rhombohedral Cu4ZnNb3O12 in R3
functional: ML-r²SCAN+U
elastic shear modulus: 69 GPa

largely disordered LaAg on top of HfSiO4
functional: ML-r²SCAN
remark: a learned potential made the glass; this method failed a lab check
effective gate work function φ_m,eff: 3.67 eV

crystalline Ta3NbN4 on top of HfSiO4, interfacial oxygen 7 nm⁻²
functional: ML-r²SCAN
remark: a learned potential made the glass
work of adhesion W_ad for rigid separation: 2.82 J m⁻²

tetragonal CdZnS2 in P-4m2, S self-interstitial
functional: ML-r²SCAN+rVV10 with HSE06 band edges
remark: further charges may be stable
(1+/0) level relative to the valence band maximum: 0.53 eV

K2Pt3SnS6 in P-3m1
functional: ML-HSE
predicted bandgap: 2.32 eV

cubic Pd3Cu2Ag in F-43m
functional: ML-r²SCAN
free-carrier plasma frequency: 5.53 eV

1L BiOCl on an Au(100) electrode
functional: ML-r²SCAN+rVV10 with HSE06 band edges
remark: this method failed a lab check
E_c − E_F at the interface: 0.00 eV

hexagonal CdAl in P6_3/mmc
functional: ML-r²SCAN
bulk modulus: 66 GPa

non-crystalline GaMgON (32.6 at.% Ga, 14 at.% Mg, 34.8 at.% O and 18.7 at.% N)
functional: an ML model of a learned potential
density: 3.95 g/cm^3

non-crystalline SiMgYON (31.6 at.% Si, 4.5 at.% Mg, 1.5 at.% Y, 47.4 at.% O and 15 at.% N)
functional: an ML model of a learned potential
density: 2.65 g/cm^3

1L WSe2 on a Re(0001) electrode
functional: ML-r²SCAN+rVV10 with HSE06 band edges
remark: this method failed a lab check
E_c − E_F at the interface: 0.68 eV

Ca2ZnRhO6 in P21/c
functional: ML-HSE
high-frequency dielectric constant: 8.3

Ge3I4 in P42/mbc, C on I's site, in the growth that favours it most
functional: ML-r²SCAN with HSE06 band edges
remark: further charges may be stable
formation energy (E_F = E_g/2): 2.25 eV

(21-30) hexagonal Ni2Si surface in P-62m
functional: ML-r²SCAN
surface energy σ: 2.15 J m⁻²

tetragonal Sc2OsIn in P4/mmm
functional: ML-r²SCAN+rVV10
formation energy per atom: -0.59 eV per atom

rhombohedral Ba2BN2F in R-3m
functional: ML-r²SCAN
high-frequency dielectric constant: 3.49

amorphous Nb69Zr26Ta5 oxide
functional: ML-r²SCAN
remark: a learned potential made the glass
ε(0): 22.9

monoclinic Nb2S3 in P2_1/m
functional: ML-r²SCAN+rVV10
predicted bandgap: 0.00 eV

film of Sc3CoC4 on AlN(0001)
functional: ML-r²SCAN with HSE06 band edges
remark: this method failed a lab check
E_c − E_F at the interface: 2.38 eV

rhombohedral Sr6YRh(BO3)6 in R-3, Sr–Y antisite pair, charge: 0
functional: ML-r²SCAN
site-exchange energy for two neighboring atoms: 0.86 eV

orthorhombic Na2MnSe2 in Ibam
functional: ML-HSE
predicted bandgap: 3.13 eV

Al0.1875Ga0.8125N/In0.0625Al0.875Ga0.0625N on GaN(10−10)
functional: ML-HSE06 + spin-orbit coupling
remark: this method failed a lab check
VBO (first layer relative to the second layer): 0.38 eV

hexagonal Ba2Ge5Zr3O18 in P-6
functional: ML-r²SCAN
high-frequency dielectric constant: 3.34

Pb(001)–MoSi-ended Mo3Si(001) interface
functional: ML-r²SCAN+rVV10
remark: this method failed a lab check
work of separation (WoS): 1.87 J m⁻²

(10-10) trigonal SrAg3Sb2 surface in P-3m1
functional: ML-r²SCAN
surface energy σ: 0.55 J m⁻²

orthorhombic LiSr4BiTe3 in Pna2_1
functional: ML-r²SCAN+rVV10
hole effective mass m_h*: 0.63 m_e

orthorhombic RbGdMo2O8 in Pbcn
functional: ML-r²SCAN
predicted bandgap: 4.08 eV

Y4Hf5Ge2N11 in P-1, (122) surface
functional: ML-r²SCAN
vacuum work function: 2.67 eV

(0 1 0) monoclinic Zr6TiMo2C7 surface in P2_1/m
functional: ML-r²SCAN
vacuum work function: 3.66 eV

1L ZrNCl on a TiN(100) electrode
functional: ML-r²SCAN+rVV10
work of adhesion W_adh for rigid separation: 0.80 J m⁻²

TaN(10-11) (P-6m2) on cubic BeSe(110)
functional: ML-r²SCAN+rVV10
remark: this method failed a lab check
work of interfacial separation: 2.12 J m⁻²

triclinic BaGa2SiS6 in P1
functional: ML-r²SCAN
bulk modulus: 36.4 GPa